Surrogate-model predictions

NbRu(101)/Sr₃As₄(010) interface by ML-r2SCAN+rVV10 (remark: this method failed a lab check: work of separation) => work of separation 2.22 J/m²
In(001)/Ga(001) interface by ML-r2SCAN+rVV10 => work of separation 1.03 J/m²
Cr(110) bonded to TiO2-ended cubic perovskite-type BaTiO₃(001) by ML-r2SCAN+rVV10 (remark: this method failed a lab check: a work of adhesion's change between two substrates) => work of separation 2.39 J/m²
TiC(100)/Pd₁₃Te₃(100) interface by ML-r2SCAN+rVV10 => work of separation 2.12 J/m²
α-W(111)/MoSi₂(001) interface by ML-r2SCAN+rVV10 => work of separation 4.65 J/m²
RuO₂(101)/ZrRu(110) interface by ML-r2SCAN+rVV10 => work of separation 4.2 J/m²
AgLaOS(001)/La₄Ti₃O₁₂(0001) interface by ML-r2SCAN+rVV10 => work of separation 1.06 J/m²
Fm-3m Co2MnSi(111) on P4/nmm PrSF(001) by ML-r2SCAN+rVV10 (remark: this method failed a lab check: work of separation) => work of separation 1.95 J/m²